Estimates from a network trained on simulations (not simulated directly)

film of hexagonal ScB₂(112̄0) on trigonal TiS₂(0001); ML-r²SCAN+rVV10 (remark: this method failed a lab check); work of separation 1.73 J/m²
Mg2Hf3O8 in C2/m; ML-r²SCAN+U; hole mass 2.83 m_e
WNiRhIr in I-4m2, (100) surface; ML-r2SCAN meta-GGA; surface energy 2.88 J/m2
ZnY₂S₄ in Pnma, orthorhombic, Sc replacing Y (Sc(Y)), in the growth that favours it most; ML-r²SCAN with HSE06 band edges (remark: further charges may be stable); formation energy with Fermi level in mid gap 0.09 eV